Estimated by a model fitted to DFT

estimated r2SCAN+rVV10 run on bcc W(111)/cubic FeCo(110) interface finished: work of separation (WoS) = 4.64 J/m^2
estimated r2SCAN+rVV10 run on rock-salt HoS(100)/rhombohedral La4Ti3O12(10-14) interface (remark: this method failed a lab check: work of separation) finished: work of separation (WoS) = 1.3 J/m^2
estimated r2SCAN+rVV10 run on orthorhombic FeAl3Si2(100)/α-Pa(101) interface finished: work of separation (WoS) = 3.3 J/m^2
estimated r2SCAN+rVV10 run on orthorhombic Y3Ge5(001)/tetragonal PrOCl(001) interface (remark: this method failed a lab check: work of separation) finished: work of separation (WoS) = 0.49 J/m^2
estimated r2SCAN+rVV10 run on cubic SrTl(111)/rhombohedral MoS2(0001) interface (remark: this method failed a lab check: work of separation) finished: work of separation (WoS) = 1.13 J/m^2
estimated r2SCAN+rVV10 run on Pm-3m SrHg(110) on P-4m2 AlInP2(112) [zincblende (110)] (remark: this method failed a lab check: work of separation) finished: work of separation (WoS) = 1.56 J/m^2
estimated r2SCAN+rVV10 run on P63/mmc Zr3Al3C5(0001) on I4/mmm In(001) finished: work of separation (WoS) = 1.79 J/m^2
estimated r2SCAN+rVV10 run on rhombohedral Ti8C5(01-12)/orthorhombic Zr3AlN(021) interface finished: work of separation (WoS) = 3.37 J/m^2
estimated r2SCAN+rVV10 run on R-3m Sb2Te3(0001) on P42/mnm SnO2(110) finished: work of separation (WoS) = 0.4 J/m^2
estimated r2SCAN+rVV10 run on tetragonal TiAl3(101)/hexagonal Mn5Ge3(10-10) interface finished: work of separation (WoS) = 2.86 J/m^2
estimated r2SCAN+rVV10 run on cubic Ca(110)/orthorhombic RuSb2(010) interface (remark: this method failed a lab check: work of separation) finished: work of separation (WoS) = 2.14 J/m^2
estimated r2SCAN+rVV10 run on rhombohedral InF3(01-12)/monoclinic Ca3V2O8(100) interface finished: work of separation (WoS) = 1.22 J/m^2